{"compound": "CaO₅Ru₂", "space_group": "R3̄m", "method": "ML-r2SCAN meta-GGA", "E_form [eV atom⁻¹]": -1.6}
{"compound": "C₁₃H₁₄N₂O₄", "space_group": "P2₁", "method": "ML-r²SCAN+rVV10", "hole effective mass m_p* [m₀]": 10}
{"compound": "RuSi", "space_group": "Pnma", "system": "neutral Si vacancy, Si-rich", "method": "ML-r2SCAN meta-GGA", "defect formation energy [eV]": 3.3}
{"compound": "amorphous Nb58Al36Ba6 oxide", "method": "ML-r²SCAN+rVV10", "remark": "a learned potential made the glass", "Young's modulus (Y) [GPa]": 83}
{"compound": "AlGaPb", "space_group": "R3̄m", "method": "ML-r²SCAN+rVV10", "modulus of rigidity [GPa]": 13}
{"compound": "amorphous Al₀.₄₇La₀.₂₉Ta₀.₁₃Si₀.₁₁O₁.₆₈", "method": "ML-HSE06 hybrid DFT", "remark": "a learned potential made the glass", "predicted electronic gap counting tail states [eV]": 5.4}
{"compound": "In₃₁RuS₃₂Te₁₆", "space_group": "Cm", "system": "Sb_{Ru} defect", "method": "ML-HSE06 hybrid DFT", "remark": "further charges may be stable", "E(+1/0) - E_VBM [eV]": 0.9}
{"compound": "double-layer BiOF", "method": "ML-r²SCAN+rVV10", "remark": "this method failed a lab check", "W_sep [J m⁻²]": 0.48}
{"compound": "amorphous As₀.₁₃Sb₀.₁₃Te₀.₂₆S₀.₄₈", "method": "ML-r²SCAN+D3", "remark": "a learned potential made the glass", "predicted bandgap energy with band tails omitted [eV]": 1.3}
{"compound": "CuSO3", "space_group": "C2/m", "system": "O vacancy", "method": "ML-DD-RSH-CAM", "remark": "further charges may be stable", "E(+1/0) - E_VBM [eV]": 2.0}
{"compound": "interface between V₂C and Ga₂AsSb(110)", "method": "ML-r2SCAN meta-GGA", "interface energy E_int [J m⁻²]": 1.4}
{"compound": "P₅TeY₆", "space_group": "C2/m", "method": "ML-r2SCAN meta-GGA", "free-carrier plasma frequency [eV]": 3.2}
{"compound": "Na2Si2Sn4GeO13", "space_group": "P-1", "method": "ML-HSE06 hybrid DFT", "predicted band gap E_g [eV]": 3.4}
{"compound": "In₂PtTi", "space_group": "Cmcm", "method": "ML-r2SCAN meta-GGA", "E_form [eV atom⁻¹]": -0.5}
{"compound": "amorphous La₀.₄Al₀.₃₉Hf₀.₂₁O₁.₆", "method": "ML-r2SCAN meta-GGA", "remark": "a learned potential made the glass", "DC dielectric constant": 18}
{"compound": "Sn₄Zr₅", "space_group": "Cmce", "system": "(1 5 0) surface plane", "method": "ML-r2SCAN meta-GGA", "workfunction [eV]": 4.0}
{"compound": "a-HfO₂ covered by Nb₃Y, interfacial oxygen 7 nm⁻²", "method": "ML-r2SCAN meta-GGA", "remark": "a learned potential made the glass", "ideal work of separation with unrelaxed surfaces [J m⁻²]": 3.3}
{"compound": "PbHfO3/PbHf0.25Ti0.75O3 on LaScO3(001)", "method": "an ML model of a dielectric-dependent hybrid+SOC", "remark": "this method failed a lab check", "ΔE_c (PbHf₀.₂₅Ti₀.₇₅O₃ relative to PbHfO₃) [eV]": -0.8}
{"compound": "BiNi2ScO6", "space_group": "P21", "method": "ML-HSE06 with spin-orbit coupling where it matters, over all directions", "electron effective mass m* [m₀]": 0.6}
{"compound": "I₆Na₂O₁₈Zr", "space_group": "R3̄", "system": "T = 300 K", "method": "ML-r2SCAN meta-GGA", "lattice contribution to thermal conductivity in the isotopically pure limit [W/mK]": 1.2}
{"compound": "IrNi₂", "space_group": "P3̄m1", "system": "(0001) surface plane", "method": "an ML model of the study of adsorption in HSE06+D4 (starting from r²SCAN+D4's structures)", "H* adsorption energy ΔE_ads (hybrid DFT, HSE06+D4) [eV]": -0.7}
{"compound": "Ag₂Al₃Ga", "space_group": "P3̄m1", "system": "(101̄2) surface plane", "method": "ML-r2SCAN meta-GGA", "workfunction [eV]": 4.3}
{"compound": "SiGe₃ covered by a-Ta₀.₆Ga₀.₄O₂.₁", "method": "ML-r²SCAN with hybrid band edges", "remark": "a learned potential made the glass; this method failed a lab check", "electron barrier height [eV]": 1.5}
{"compound": "BiHgSbTe", "space_group": "I2₁2₁2₁", "method": "ML-r2SCAN meta-GGA", "incompressibility [GPa]": 31}